Surrogate-model predictions

[surrogate r2SCAN+rVV10] MgB₂(101̄0) [P6/mmm] deposited on Sb₂Te₂Se(0001) [R3̄m] (remark: this method failed a lab check: work of separation): W_sep = 0.88 J m⁻²
[surrogate r2SCAN+rVV10] P63/mmc Mo2GaC(10-10) on Fm-3m Co2MnSn(110): W_sep = 2.38 J m⁻²